Surrogate-model predictions

BaSnO3(110) [Pm-3m] grown on NaBr(110) [Fm-3m] was studied in ML-predicted r2SCAN+rVV10, where its work of separation equals 0.97 J/m2. InGaO3(0001) [P63/mmc] grown on Ca3AsN(110) [Pnma] was studied in ML-predicted r2SCAN+rVV10, where its work of separation equals 1.83 J/m2. Ibam V6Si5(010) on Fd-3m YIr2(100) was studied in ML-predicted r2SCAN+rVV10, where its work of separation equals 4.29 J/m2. Mg(10-10) [P63/mmc] grown on YSi2(10-11) [P6/mmm] was studied in ML-predicted r2SCAN+rVV10, where its work of separation equals 1.46 J/m2. Within ML-predicted r2SCAN+rVV10, Ir2P(110) [Fm-3m] grown on Hf(10-11) [P63/mmc] is found to have a work of separation of 4.92 J/m2. Al3Sc(111) on Ni2B(101) (CuAl2 type) was studied in ML-predicted r2SCAN+rVV10 (remark: this method has passed no lab check, and failed one on pairs that react), where its work of separation equals 3.78 J/m2. K2Te(110) [Fm-3m] grown on PbF2(110) [Fm-3m] was studied in ML-predicted r2SCAN+rVV10, where its work of separation equals 0.63 J/m2. Within ML-predicted r2SCAN+rVV10, Xe(111) [Fm-3m] grown on PbTi3O7(100) [P21/m] is found to have a work of separation of 0.21 J/m2. ZnIn2Se4(100) [I-4] grown on CdGeAs2(100) [I-42d] was studied in ML-predicted r2SCAN+rVV10, where its work of separation equals 0.83 J/m2. BaF2(111) [Fm-3m] grown on Al4C3(0001) [R-3m] was studied in ML-predicted r2SCAN+rVV10, where its work of separation equals 0.64 J/m2. AlTi4N3(0001) [P63/mmc] grown on Fe(100) [Im-3m] was studied in ML-predicted r2SCAN+rVV10, where its work of separation equals 5.02 J/m2. Within ML-predicted r2SCAN+rVV10, MoC(10-10) [P-6m2] grown on Rh2P(111) [Fm-3m] is found to have a work of separation of 3.91 J/m2. Ni3S2(01-12) [R32] grown on GdScO3(001) [Pnma] was studied in ML-predicted r2SCAN+rVV10 (remark: this method failed a lab check: work of separation), where its work of separation equals 1.64 J/m2. AcH2(111) [Fm-3m] grown on TaB2(0001) [P6/mmm] was studied in ML-predicted r2SCAN+rVV10, where its work of separation equals 2.55 J/m2. RbO(011) [Immm] grown on BaI2(001) [Pnma] was studied in ML-predicted r2SCAN+rVV10, where its work of separation equals 0.39 J/m2. TiC(100) [Fm-3m] grown on Ba2CaWO6(110) [I4/m] was studied in ML-predicted r2SCAN+rVV10 (remark: this method failed a lab check: work of separation), where its work of separation equals 1.99 J/m2.